According to ML-r2SCAN+rVV10, NaMgSb (space group P4/nmm, No. 129) has a vibrational Helmholtz energy A_vib at 50 K of 26.4 meV atom⁻¹.
According to ML-DFT-r2SCAN, Y2ZrAlInP8Ru12 (space group P4mm, No. 99) has a vibrational Helmholtz energy A_vib at 298 K of 3 meV atom⁻¹.